Task: estimate the ML-r2SCAN + spin-orbit coupling result for KPbAsCl6 [P-31c].
Answer: r2SCAN+SOC band gap 3.27 eV

Task: estimate the ML-r2SCAN + spin-orbit coupling result for Rb<sub>2</sub>VGaSe<sub>2</sub>N<sub>2</sub>O<sub>16</sub> [P-1, #2].
Answer: r2SCAN+SOC band gap 2.60 eV

Q: What does ML-r2SCAN + spin-orbit coupling give for Ra<sub>4</sub>Te<sub>3</sub>S [Cmmm, #65]?
A: The r2SCAN+SOC band gap is 1.88 eV.

Q: What does ML-r2SCAN + spin-orbit coupling give for K<sub>5</sub>Ni<sub>2</sub>Sb<sub>3</sub>Br<sub>3</sub>F<sub>19</sub> [R-3, #148]?
A: The r2SCAN+SOC band gap is 2.22 eV.

Q: What does ML-r2SCAN + spin-orbit coupling give for CaGeB<sub>3</sub>PtO<sub>9</sub> [R-3, #148]?
A: The r2SCAN+SOC band gap is 1.27 eV.

Task: estimate the ML-r2SCAN + spin-orbit coupling result for SrAu3N10O31 [P-1].
Answer: r2SCAN+SOC band gap 1.42 eV

Q: What does ML-r2SCAN + spin-orbit coupling give for BaBiTaO<sub>6</sub> [P-31c, #163]?
A: The r2SCAN+SOC band gap is 2.15 eV.

Q: What does ML-r2SCAN + spin-orbit coupling give for MgCu<sub>3</sub>Ge<sub>3</sub>As<sub>3</sub>PbS<sub>5</sub> [Pmn2<sub>1</sub>, #31]?
A: The r2SCAN+SOC band gap is 0.82 eV.

Q: What does ML-r2SCAN + spin-orbit coupling give for C7H14Cl4OCd [P-1]?
A: The r2SCAN+SOC band gap is 4.71 eV.

Task: estimate the ML-r2SCAN + spin-orbit coupling result for Ba<sub>4</sub>Ca<sub>2</sub>H<sub>3</sub>Br<sub>9</sub> [C2/m, #12].
Answer: r2SCAN+SOC band gap 4.51 eV

Q: What does ML-r2SCAN + spin-orbit coupling give for CsAgBi<sub>2</sub>Mo<sub>4</sub>O<sub>16</sub> [C2/c, #15]?
A: The r2SCAN+SOC band gap is 2.49 eV.

Q: What does ML-r2SCAN + spin-orbit coupling give for K<sub>6</sub>Pu<sub>2</sub>HfMg<sub>4</sub>TeSe<sub>10</sub> [C2/m, #12]?
A: The r2SCAN+SOC band gap is 0.33 eV.